# Machine-learning estimates (not calculations)

tetragonal At6 Ca1 Cd1 Fr2 (I4/m, tetragonal), (110) slab / ML-r2SCAN+rVV10 / surface energy σ 0.22 J m-2
film of FeCo (110) on ZrGeTe4 (010) / ML-r2SCAN+rVV10 with HSE06 band edges (remark: this method failed a lab check) / n-type SBH 0.36 eV
SrS (100)/TiCoSb (110) junction / ML-r2SCAN+rVV10 (remark: this method failed a lab check) / ideal work of separation (W_sep) 0.86 J m-2
Na (110)/LiRhO2 (0001) junction / ML-r2SCAN+rVV10 (remark: this method failed a lab check) / ideal work of separation (W_sep) 0.87 J m-2
trigonal Ag1 F6 Fe1 Hg1 (P-31c, trigonal), at 300 K / ML-r2SCAN+U / κ_lat without phonon-isotope scattering 0.95 W m-1 K-1
orthorhombic Fr2 Mg1 Se4 Zr1 (Fddd, orthorhombic), (130) slab / ML-DFT-r2SCAN / IP 4.86 eV
Ba2TcIr3O12 (R-3m) / ML-DFT-r2SCAN / E_form -1.61 eV/atom
non-crystalline W-Mo-B (36 at.% Mo and 7 at.% B, balance W) / ML-DFT-r2SCAN (remark: a learned potential made the glass) / mass density (ρ) 15.07 g cm⁻³
tetragonal C4 Ni1 P4 Zn1 (P42/mcm, tetragonal), (111) slab, from the bulk band edges / ML-DFT-HSE06 / IP 6.32 eV
non-crystalline W-Al-Ni-Mo (34 at.% Al, 17 at.% Ni and 12 at.% Mo, balance W) / ML-DFT-r2SCAN (remark: a learned potential made the glass; the modulus is about 15% above a fully relaxed glass's) / Young's modulus 178 GPa
orthorhombic Ir2 Se3 (Pbcn, orthorhombic), v_Se^×, Se-rich / ML-DFT-r2SCAN / defect formation energy 3.21 eV
interface of β-Ga2O3 with β-Ga0.5Al1.5O3 (substrate: β-Al0.25Ga1.75O3(−201)) / an ML model of a dielectric-dependent hybrid with spin–orbit coupling (remark: this method failed a lab check) / valence band discontinuity ΔEv (positive if higher in β-Ga2O3) 0.37 eV